Machine-learning estimates, not calculations

Within ML-estimated DFT-HSE06, the silver-titanium pair (AgZn–TiZn) in ZnO (zinc oxide) is found to have a pairing energy for (Ag_Zn–Ti_Zn)⁺ from Ag_Zn⁻ + Ti_Zn²⁺ (positive means attraction) of 1.11 eV.
The lithium-yttrium pair (LiZn–YZn) in InGaZnO4 (IGZO) (P2/m, monoclinic) (an ordered alloy) was studied in ML-predicted DFT-HSE06, where its pairing energy for (Li_Zn–Y_Zn)⁺ from Li_Zn⁰ + Y_Zn⁺ (positive means attraction) equals 0.19 eV.